According to ML-r²SCAN, monoclinic La8V8IrPt3 [C2/m] has a Young's modulus of 66 GPa.
According to ML-r2SCAN+rVV10, LaSmGaAs3 [P2/m] has a Young's modulus of 100 GPa.
According to ML-r²SCAN, hexagonal LiSn2Au3 [P63/mmc] has a Young's modulus of 53 GPa.
According to ML-r2SCAN+rVV10, CdBeO2 [Pbca] has a Young's modulus of 167 GPa.
At the ML-r²SCAN level, hexagonal ZrNb3Ge2 [P63/mmc] shows a Young's modulus of 181 GPa.
According to ML-r2SCAN+U, CoIn2F9 [C2/m] has a Young's modulus of 100 GPa.
At the ML-r²SCAN level, Ca4Y2Sb4P7 [C2/c] shows a Young's modulus of 80 GPa.
At the ML-r2SCAN+rVV10 level, BaHf3Ti9N16 [Fmm2] shows a Young's modulus of 196 GPa.
At the ML-r²SCAN level, trigonal Sr3O2(TeO4) [P31] shows a Young's modulus of 86 GPa.
According to ML-r2SCAN+U+rVV10, orthorhombic BaWO3 [Cmcm] has a Young's modulus of 193 GPa.
At the ML-r²SCAN level, FeSn2Si2 [C2/m] shows a Young's modulus of 92 GPa.
At the ML-PBEsol level, hexagonal Ho5Hf3 [P63/mcm] shows a Young's modulus of 85 GPa.
According to ML-r²SCAN, tetragonal YPdCr [I4mm] has a Young's modulus of 98 GPa.
According to ML-r²SCAN, Be2Nb2O7 [P-1] has a Young's modulus of 206 GPa.
According to ML-r²SCAN, Li4Ba3Ge2N6 [C2/m] has a Young's modulus of 112 GPa.
According to ML-r2SCAN+rVV10, orthorhombic La2BSbS3O16 [Pmn21] has a Young's modulus of 84 GPa.